Machine-learning estimates, not calculations

| compound | symmetry | system | functional | remark | result |
|---|---|---|---|---|---|
| wurtzite GaN | - | nearest-neighbor pair of a H atom at an interstitial site and Hf substituting for Ga | ML-HSE06 | - | binding energy (Fermi level at the valence band's top) -0.27 eV |
| monoclinic HfO2 | - | N_O-Ni_Hf complex | estimated HSE06 | - | binding energy of the pair in charge state +5 1.84 eV |
| Si | Fd-3m | vanadium migration by the vacancy mechanism, diamond-cubic, on Si's site, paired with a vacancy of Si, charge +1 | surrogate HSE06 | - | migration barrier 1.58 eV |
| zinc-blende GaAs | - | Ge_Ga-S_As pair | ML-predicted HSE06 | shallow levels aren't counted | thermodynamic +2/0 level above the valence band 0.93 eV |
| 2H-MoS2 | - | one Nb atom in place of a host Mo atom as a nearest neighbour of the Ga_Mo substitutional defect | ML-predicted HSE06 | shallow levels aren't counted | transition level below conduction band (-1/-2) 0.79 eV |
| 4H-SiC | P63mc | K at an interstitial site adjacent to the Be_Si substitutional defect | ML-predicted HSE06 | shallow levels aren't counted | 0/-1 thermodynamic level (from VBM) 0.61 eV |
| α-Al2O3 | - | V_Al-C_i complex | ML-predicted HSE06 | - | energy gain upon v_Al(-3) + C_i(+1) → v_Al–C_i(-2) 2.93 eV |
| diamond | - | In_C-Pt_C complex | ML-estimated HSE06 | shallow levels aren't counted | transition level above valence band (-1/-2) 4.67 eV |
| antiferrodistortive SrTiO3 | - | B on Ti's site next to interstitial Co | ML-estimated HSE06 | shallow levels aren't counted | transition level for +1/0 relative to the VBM 2.34 eV |
| monoclinic ZrO2 | - | one Sb atom in place of a host Zr atom next to one W atom in place of a host Zr atom | estimated HSE06 | shallow levels aren't counted | thermodynamic charge transition level (+2/+1) from the valence band 3.34 eV |
| low quartz (SiO2) | - | Cu on Si's site next to interstitial Fe | ML-estimated HSE06 | - | energy gain upon Cu_Si(-2) + Fe_i(0) → Cu_Si–Fe_i(-2) 3.15 eV |
| diamond-cubic Ge | - | Te on the Ge site next to a H atom at an interstitial site | ML-predicted HSE06 | - | stabilization energy of the pair in Te_Ge(+2) + H_i(-1) → Te_Ge–H_i(+1) 1.3 eV |